ML estimates.

compound & space group & functional & speed of sound (transverse waves) [km/s] \\
\hline
Al$_{3}$Hf$_{9}$V$_{4}$Y$_{3}$ & P4/mmm & ML-DFT-r2SCAN & 2.32 \\
Au$_{3}$Co$_{2}$Zr$_{3}$ & P$\bar{6}$2m & ML-DFT-r2SCAN & 2.38 \\
Ca$_{2}$PdRh & P4/mmm & ML-DFT-r2SCAN & 2.18 \\
CdZn7Se8 & F-43m & ML-DFT-r2SCAN & 2.25 \\